ML estimates for real and hypothetical materials (not simulated directly):

ML-HSE06 run on LiSi2N3 (Cmc21), Fe on Li's site (remark: further charges may be stable) finished: acceptor ionization energy (0/−) = 5.35 eV
ML-HSE06 run on DyFO (R-3m), point defect H_O (remark: further charges may be stable; 4f levels left out) finished: acceptor ionization energy (0/−) = 5.27 eV
ML-HSE06 run on Tb3CuSnS7 (P63), Mg on Tb's site (remark: further charges may be stable; 4f levels left out) finished: acceptor ionization energy (0/−) = 0.53 eV
ML-HSE06 run on AlO₃Si (P-31m), point defect N_O (remark: further charges may be stable) finished: acceptor ionization energy (0/−) = 2.24 eV
ML-r²SCAN with HSE06 band edges run on MgN2 (P43212), Mg vacancy (remark: further charges may be stable) finished: acceptor ionization energy (0/−) = 1.22 eV
ML-r²SCAN with HSE06 band edges run on AlB3C3 (P21/c), Al vacancy (remark: further charges may be stable) finished: acceptor ionization energy (0/−) = 0.40 eV
ML-r²SCAN with HSE06 band edges run on AlCuSe₄Zn₂ (I-42m), point defect Mg_Al (remark: further charges may be stable) finished: acceptor ionization energy (0/−) = 0.17 eV
ML-DD-RSH-CAM run on chalcopyrite CdP₂Si, point defect Cd_P (remark: further charges may be stable) finished: acceptor ionization energy (0/−) = 1.56 eV
ML-DD-RSH-CAM run on InO₄Ta (P2/c), point defect Nb_Ta (remark: further charges may be stable) finished: acceptor ionization energy (0/−) = 5.56 eV
ML-r²SCAN+rVV10 with HSE06 band edges run on Al₂As₃K₃ (P2₁/m), point defect Co_As (remark: further charges may be stable) finished: acceptor ionization energy (0/−) = 0.88 eV
ML-r²SCAN with HSE06 band edges run on CaBi2O4 (C2/c), C on O's site (remark: further charges may be stable) finished: acceptor ionization energy (0/−) = 2.66 eV
ML-DD-RSH-CAM run on GeO₆Te₂ (P2₁/c), point defect Hᵢ (remark: further charges may be stable) finished: acceptor ionization energy (0/−) = 5.27 eV